Machine-learning estimates, not calculations

[surrogate r2SCAN+rVV10] I4/m CsAgO (100)/I41/amd LuVO4 (110) stack: work of separation per unit area = 0.73 J m-2
[surrogate r2SCAN+rVV10] Pd (111) deposited on CaTiO3 (001) (orthorhombic perovskite type) (remark: this method failed a lab check: a work of adhesion's change between two substrates): interface separation energy = 1.18 J m-2
[surrogate r2SCAN+rVV10] P6/mmm YB2 (10-11)/P2/c YTaO4 (001) stack (remark: this method failed a lab check: work of separation): work of separation per unit area = 1.64 J m-2
[surrogate r2SCAN+rVV10] Fm-3m Co(100) on P63mc CdBr2(0001) [4H polytype] (remark: this method failed a lab check: work of separation): work of separation per unit area = 0.42 J m-2